Estimates, from a fitted model

For each compound: ML-estimated band gap [electronvolts]; ML-estimated thermal conductivity [W/(m K)]
CuHfSnS<sub>4</sub> | 1.0 1.12
Cu<sub>1.96</sub>Ca<sub>0.04</sub>MgMoO<sub>6</sub> | 2.4 2.43
Sm<sub>2</sub>Tl<sub>2</sub>SiO<sub>6</sub> | 3.4 1.36
Ca<sub>0.7</sub>Ba<sub>0.3</sub>H<sub>2</sub>O<sub>2</sub> | 6.1 5.5
In<sub>2</sub>Dy<sub>3</sub>Se<sub>7</sub>F | 1.7 0.85
Ag2SrSiS3.99Se0.01 | 2.1 0.57
Ag<sub>2</sub>CaSnSe<sub>4</sub> | 1.3 0.462
Ca<sub>5</sub>Ge<sub>2</sub>As<sub>6</sub> | 0.8 1.67
AsS<sub>0.3</sub>ClO<sub>0.7</sub> | 3.2 1.41
OTe<sub>0.8</sub>Se<sub>1.2</sub> | 2.0 1.68
NaIn<sub>0.98</sub>Ga<sub>0.02</sub>SnS<sub>4</sub> | 2.5 1.42
KCl<sub>0.95</sub>F<sub>0.05</sub> | 8.4 4.16
NaO<sub>5</sub>STl | 3.6 1.81
Nb<sub>2</sub>PdS<sub>6</sub> | 0.8 13.0
GaP0.9Sb0.1 | 2.0 23.0
CsAlTe<sub>2</sub> | 2.8 1.03